Within ML-r2SCANh, Al4SbSiTe3 (No. 12) is found to have an estimated Eg of 1.62 eV.

Within ML-r2SCAN, orthorhombic DyAlO3(1 0 1) (from the bulk band edges) (remark: 4f levels left out) is found to have an ionization potential (IP) of 6.71 eV.

The (001) surface of CuAu2TaSe4 (P-42m) was studied in ML-r2SCAN+rVV10, where its specific surface energy equals 0.47 J/m².

Within ML-r2SCAN+rVV10, TlMgScCl6 (No. 163) is found to have an estimated Eg of 3.60 eV.

the OsO2/Si(110) interface, with segregated As was studied in ML-r2SCAN, where its interfacial energy γ equals -4.44 J/m².

the junction between In0.3125Ga0.6875As and GaAs0.9375Sb0.0625 on a (001) GaAs substrate was studied in ML-HSE06 + SOC (remark: this method failed a lab check), where its VBM of In0.3125Ga0.6875As relative to GaAs0.9375Sb0.0625 equals 0.02 eV.

arsenopyrite-type RuSbS was studied in ML-HSE06, where its estimated Eg equals 1.57 eV.

TiAl3 on InAlAs2(001) was studied in ML-r2SCAN, where its interfacial energy γ equals 0.91 J/m².

Within ML-r2SCAN, Y2PdAgGe2 (I4/mmm) is found to have an estimated Eg of 0.00 eV.

amorphous Ti80Ni15P5 was studied in ML-r2SCAN (remark: a learned potential made the glass), where its energy of formation equals -0.17 eV per atom.

The (210) surface of Pd3Tl (Pm-3m) was studied in ML-r2SCAN, where its work function equals 4.52 eV.

Within ML-HSE06, amorphous Ge19Si9S72 (remark: a learned potential made the glass) is found to have an estimated electronic gap not counting tail states of 3.24 eV.